Machine-learning estimates, not calculations

NiAl(110) covered by Ta3Al2C(110) by ML-predicted r²SCAN+rVV10 → work of separation 3.47 J/m²
Ga2Te5(100) covered by Ir2P(111) by ML-predicted r²SCAN+rVV10 (remark: this method failed a lab check: work of separation) → work of separation 1.8 J/m²